YScB2O6 [C2, monoclinic], v_O defect by ML-HSE06 hybrid DFT (remark: further charges may be stable) → charge-state transition level (+1/0) referenced to the VBM 3.8 eV
Sr5V3O12F [P63/m], Cl on O's site by ML-r²SCAN with HSE06 band edges (remark: further charges may be stable) → charge-state transition level (+1/0) referenced to the VBM 3.6 eV